{"formula": "GaTi15O32", "sg": "P-4m2, tetragonal", "xc": "ML-r2SCAN, quasi-harmonic to first order", "average linear CTE at 300 K (r2SCAN) [ppm/K]": 6.2}
{"formula": "Fe2Co3As", "sg": "P63/m, hexagonal", "xc": "ML-r2SCAN, quasi-harmonic to first order", "average linear CTE at 300 K (r2SCAN) [ppm/K]": 12.9}
{"formula": "Dy11S16", "sg": "P21212, orthorhombic", "xc": "ML-r2SCAN meta-GGA", "αV/3 at 300 K [ppm/K]": 11.5}
{"formula": "CaPd4As2", "sg": "P42/mnm, tetragonal", "xc": "ML-r2SCAN meta-GGA", "αV/3 at 300 K [ppm/K]": 13.8}
{"formula": "Rb3Pr3MnZn7Se14", "sg": "Cmcm, orthorhombic", "xc": "ML-r2SCAN+rVV10", "αV/3 at 300 K [ppm/K]": 15.2}
{"formula": "ordered Ga0.875In0.125Sb", "sg": "F-43m, cubic", "xc": "ML-r2SCAN+rVV10", "αV/3 at 300 K [ppm/K]": 6.5}
{"formula": "Hf20Nb15RhC31", "sg": "P4, tetragonal", "xc": "ML-r2SCAN meta-GGA", "αV/3 at 300 K [ppm/K]": 5.8}
{"formula": "Ac2Cd3Al5", "sg": "P-4m2, tetragonal", "xc": "ML-r2SCAN meta-GGA", "αV/3 at 300 K [ppm/K]": 14.2}